# Learned estimates of DFT results (not simulated directly)

[ML-r2SCAN+rVV10 with HSE06 band edges] Pnma SrCaSi(100) on P-3m1 Ba5Ta4O15(0001): valence band offset of the film with respect to the substrate = 4.02 eV
[ML-r2SCAN+rVV10 with HSE06 band edges] trigonal magnesium chloride (0001)/cubic thorium dioxide (111) heterointerface: valence band offset of the film with respect to the substrate = -2.38 eV
[ML-r2SCAN+rVV10 with HSE06 band edges] monoclinic arsenic triselenide (010)/orthorhombic Li2PdO2(001) heterointerface: valence band offset of the film with respect to the substrate = -0.14 eV
[ML-r2SCAN+rVV10 with HSE06 band edges] rhombohedral Ga3PO7(11-20)/cubic barium stannate (110) heterointerface, coincidence cell 2: valence band offset of the film with respect to the substrate = -0.70 eV
[ML-r2SCAN+rVV10 with HSE06 band edges] tetragonal calcium hydride chloride (001)/cubic barium stannate (100) heterointerface: valence band offset of the film with respect to the substrate = -1.03 eV
[ML-r2SCAN+rVV10 with HSE06 band edges] orthorhombic barium zinc oxysulfide (110)/rhombohedral nickel titanate (0001) heterointerface: valence band offset of the film with respect to the substrate = 1.63 eV
[ML-r2SCAN+rVV10 with HSE06 band edges] Fd-3m MgAl2O4(100) on P21 HfZrO4(001) [ferroelectric hafnia (100)]: valence band offset of the film with respect to the substrate = -0.64 eV
[ML-r2SCAN+rVV10 with HSE06 band edges] Pmc21 AlInN2(010) [wurtzite (10-10)] on I41/amd ScVO4(110), fit 2: valence band offset of the film with respect to the substrate = 2.36 eV
[ML-r2SCAN+rVV10 with HSE06 band edges] Fm-3m CaO(100) on Pnma PbBr2(001): valence band offset of the film with respect to the substrate = 0.50 eV
[ML-r2SCAN+rVV10 with HSE06 band edges] orthorhombic AlGaN2(010) [wurtzite (10-10)]/trigonal ThCu2P2(10-11) heterointerface: valence band offset of the film with respect to the substrate = -2.18 eV
[ML-r2SCAN+rVV10 with HSE06 band edges] hexagonal silicon nitride (10-10)/orthorhombic ScAlN2(010) [wurtzite (10-10)] heterointerface: valence band offset of the film with respect to the substrate = -0.13 eV
[ML-r2SCAN+rVV10 with HSE06 band edges] rhombohedral Ca2Pt3O8(0001)/cubic calcium telluride (100) heterointerface, coincidence cell 2: valence band offset of the film with respect to the substrate = -1.47 eV